Neural-network predictions for materials that may not exist.

ML-DFT-r2SCAN gives Ca2Al8Pt3Se (P4/mbm) a shear modulus of 50 GPa.
ML-r2SCAN on a learned potential's paths gives sodium diffusing interstitially in Na2As7Te12 (C2/m) (path: the easiest) a migration energy barrier of 0.29 eV.